Within ML-r2SCAN+U, ZrNb2Ga2Cu2O8 [Amm2] is found to have a largest atomic moment of 0.5 μB.